Predictions of a model fitted to DFT for known or invented materials:

ML-r²SCAN predicts that Ga10 Ge1 O20 Zn3 in C2/m has a bulk over shear modulus of 2.49.
ML-r²SCAN gives ScZrTi24 in R-3m a bulk over shear modulus of 2.41.
ML-r²SCAN gives Ca7 Fe16 P16 Sr1 in I4mm a bulk over shear modulus of 1.46.
ML-r²SCAN+U predicts that olivine MgNiSiO<sub>4</sub> has a bulk over shear modulus of 1.78.
ML-r²SCAN gives Dy3 Pt1 S2 Ti3 in P-62m a bulk over shear modulus of 1.82.
ML-r²SCAN+rVV10 predicts that Ga2 Te3 in Fdd2 has a bulk over shear modulus of 1.62.
ML-r²SCAN predicts that In2 La2 S2 Te1 Ti6 in C2/m has a bulk over shear modulus of 1.89.
ML-r²SCAN predicts that Ga1 Ni4 Zr1 in F-43m has a bulk over shear modulus of 2.84.